Estimates, from a fitted model

# ML-estimated formation enthalpy [eV/atom]; ML-estimated bulk modulus [GPa]; ML-estimated room-temperature thermal conductivity [W/(m K)]
Lu₃Fe₄ | -0.17 92 9.0
Rb₂ReBr₆ | -1.23 14.8 0.65
LaNi₄ | -0.27 127 24.2
Al₀.₈Co₆.₃₂W₀.₇₄₈Mo₀.₁₃₂ | -0.08 209 18.7
K₃HgPtI₃Cl₄ | -1.22 15.7 0.380
La₂Ir₃Si₃Ge₂Ru₂ | -0.84 158 8.1
GaN₀.₉₄As₀.₀₆ | -0.67 186 45.8
Tl₃VO₄ (thallium(I) orthovanadate) | -1.55 28.1 0.96